Estimates for ideal, clean interfaces

| Compound | Method | Remark | Result |
|---|---|---|---|
| CaTi2O4(010)/Cd(0001) junction | ML-r2SCAN+rVV10 | - | work of separation per unit area 1.29 J/m² |
| CoPt(101)/Sr2NBr(0001) junction | ML-r2SCAN+rVV10 | this method failed a lab check: work of separation | work of separation per unit area 0.37 J/m² |
| Fm-3m NbN(100) on C2/m Ni3Sn4(001) | ML-r2SCAN+rVV10 | - | work of separation per unit area 1.69 J/m² |
| fcc Co(110)/Cu2CdSiTe4(110) junction | ML-r2SCAN+rVV10 | this method failed a lab check: work of separation | work of separation per unit area 1.93 J/m² |
| HfSi(210)/Au(100) junction | ML-r2SCAN+rVV10 | - | work of separation per unit area 2.83 J/m² |
| SrAu2O4(110)/BaMg2Bi2(0001) junction | ML-r2SCAN+rVV10 | - | work of separation per unit area 2.87 J/m² |
| TmIn3(110)/HfMo2(111) junction | ML-r2SCAN+rVV10 | - | work of separation per unit area 3.49 J/m² |
| TiAl(101)/Ru7B3(0001) junction | ML-r2SCAN+rVV10 | - | work of separation per unit area 5.34 J/m² |
| R-3c Ni3C(10-14) on Fm-3m LaBi(100) | ML-r2SCAN+rVV10 | - | work of separation per unit area 2.18 J/m² |
| Fm-3m Al(110) on R-3m Cs2O(0001) | ML-r2SCAN+rVV10 | this method failed a lab check: work of separation | work of separation per unit area 0.35 J/m² |
| LiTl(100)/Na2PtO2(001) junction | ML-r2SCAN+rVV10 | this method failed a lab check: work of separation | work of separation per unit area 1 J/m² |
| hexagonal NbN(10-10)/FeSe2(010) junction | ML-r2SCAN+rVV10 | this method failed a lab check: work of separation | work of separation per unit area 0.48 J/m² |
| Tl(0001) on N-ended Ta2N(0001) (ε-Fe2N structure) | ML-r2SCAN+rVV10 | this method has passed no lab check, and failed one on pairs that react | interface separation energy 0.95 J/m² |
| hexagonal CdS(10-10)/RbLuS2(0001) junction | ML-r2SCAN+rVV10 | - | work of separation per unit area 0.34 J/m² |
| TaB2(0001)/NiMnSb(100) junction | ML-r2SCAN+rVV10 | - | work of separation per unit area 3.96 J/m² |
| PtIn2(111)/RbLaO2(0001) junction | ML-r2SCAN+rVV10 | this method failed a lab check: work of separation | work of separation per unit area 0.32 J/m² |
| Ni2Si(100)/CoGa(110) junction | ML-r2SCAN+rVV10 | - | work of separation per unit area 3.38 J/m² |
| TiN(100)/UO3(100) junction | ML-r2SCAN+rVV10 | this method failed a lab check: work of separation | work of separation per unit area 1.23 J/m² |
| HoHg(100)/hexagonal CdSe(10-10) junction | ML-r2SCAN+rVV10 | this method failed a lab check: work of separation | work of separation per unit area 1.85 J/m² |
| Pm-3m YbIn(110) on Fm-3m LaMg3(110) | ML-r2SCAN+rVV10 | - | work of separation per unit area 2.03 J/m² |
| P6222 NbGe2(10-11) on I4/mcm CuAl2(101) | ML-r2SCAN+rVV10 | - | work of separation per unit area 2.58 J/m² |
| BaCu2O2(100)/MoSe2(0001) junction | ML-r2SCAN+rVV10 | - | work of separation per unit area 0.59 J/m² |
| hexagonal Co(10-10)/NdSe2(10-2) junction | ML-r2SCAN+rVV10 | this method failed a lab check: work of separation | work of separation per unit area 2.08 J/m² |
| Pm-3m MgPd(100) on P42/mnm CrO2(101) | ML-r2SCAN+rVV10 | - | work of separation per unit area 3.02 J/m² |
| hexagonal Co(10-11)/KAuO2(011) junction | ML-r2SCAN+rVV10 | this method failed a lab check: work of separation | work of separation per unit area 1.74 J/m² |
| VTc(110)/TiN(100) junction | ML-r2SCAN+rVV10 | - | work of separation per unit area 2.59 J/m² |
| Pd2Si(10-10)/AlInP2(100) [zincblende (110)] junction | ML-r2SCAN+rVV10 | this method failed a lab check: work of separation | work of separation per unit area 1.92 J/m² |
| Li(100)/fcc Co(110) junction | ML-r2SCAN+rVV10 | - | work of separation per unit area 2.41 J/m² |
| bcc W(110)/Ba2Bi2O5(100) junction | ML-r2SCAN+rVV10 | this method failed a lab check: work of separation | work of separation per unit area 1.78 J/m² |
| NdRhO3(100)/HfO2(010) (Pbca) junction | ML-r2SCAN+rVV10 | - | work of separation per unit area 2.35 J/m² |
| CoPt(100)/PdSe2(001) junction | ML-r2SCAN+rVV10 | this method failed a lab check: work of separation | work of separation per unit area 1.93 J/m² |
| Pca21 HfO2(100) on I-42m NiSi3P4(100) | ML-r2SCAN+rVV10 | - | work of separation per unit area 1.23 J/m² |